interface of Ga0.75In0.25As with GaSb0.1875As0.8125, pseudomorphic on AlAs0.9375P0.0625(001); ML-HSE06 + spin-orbit coupling (remark: this method failed a lab check); electron barrier from the first layer into the second 0.24 eV